At the ML-DFT (r2SCAN) level, LaPdAu (space group P4mm) shows an intraband plasma frequency of 3.86 eV.